Sc₄Cs₄Se₇S (P2₁/c) by ML-DFT (r2SCAN) -> electron effective mass 1.08 m_0
AcPdRuO6 (P-31c) by ML-DFT (r2SCAN) -> electron effective mass 5.8 m_0